Estimates, from a fitted model

Ti2Al0.2Si0.8C | ML-estimated Young's modulus | 330 GPa